Q: What does ML-r²SCAN with HSE06's shift give for amorphous Ge7Se34Te59 (remark: a learned potential made the glass; this method failed a lab check)?
A: The estimated Tauc gap is 0.7 eV.

Task: estimate the ML-DD-RSH-CAM result for Sb_Te in Cs2Te2 in P-62m (remark: further charges may be stable).
Answer: E(0/1-) - E_VBM 2.1 eV

Q: What does ML-DD-RSH-CAM give for Fe_Mg in ordered Mg0.75Zn0.25O in Pmmm (remark: further charges may be stable)?
A: The E(1+/0) - E_VBM is 4.2 eV.

Task: estimate the ML model of the study of adsorption in HSE06 (starting from r²SCAN's structures) result for the (112) surface of Ga16Ge5Mo15 in Pm.
Answer: oxygen adsorption energy calculated with the HSE06 hybrid functional -0.7 eV